A fitted model's guesses for materials that may not exist (not simulated directly):

With ML-r²SCAN+rVV10, we obtain for the La2O3(01-11) (P-3m1)/WS2(0001) (P6_3/mmc) interface (remark: this method failed a lab check) a work of separation (WoS) of 0.41 J/m^2. Calculations on Ibam Ba2ZnAs2(010) on R-3m KLaO2(10-14) with ML-r²SCAN+rVV10 (remark: this method failed a lab check) yield a work of separation (WoS) of 0.54 J/m^2. Calculations on the Cu3NbSe4(100) (P-43m)/SrSnO3(010) (Pnma) interface with ML-r²SCAN+rVV10 (remark: this method failed a lab check) yield a work of separation (WoS) of 1.06 J/m^2. With ML-r²SCAN+rVV10, we obtain for the Mg(10-11) (P6_3/mmc)/LaP(100) (Fm-3m) interface (remark: this method failed a lab check) a work of separation (WoS) of 1.03 J/m^2. With ML-r²SCAN+rVV10, we obtain for the Ni3Se2(10-11) (R32)/AgScSe2(10-10) (P-3m1) interface (remark: this method failed a lab check) a work of separation (WoS) of 0.74 J/m^2. Calculations on the Na(110) (Im-3m)/TiH2(101) (I4/mmm) interface, lattice match 3 with ML-r²SCAN+rVV10 (remark: this method failed a lab check) yield a work of separation (WoS) of 0.84 J/m^2. Calculations on the Rb2PtCl6(111) (Fm-3m)/SrTe(100) (Fm-3m) interface with ML-r²SCAN+rVV10 (remark: this method failed a lab check) yield a work of separation (WoS) of 0.34 J/m^2. With ML-r²SCAN+rVV10, we obtain for the NbFeSb(110) (F-43m)/BaAgP(0001) (P6_3/mmc) interface, lattice match 2 (remark: this method failed a lab check) a work of separation (WoS) of 1.00 J/m^2.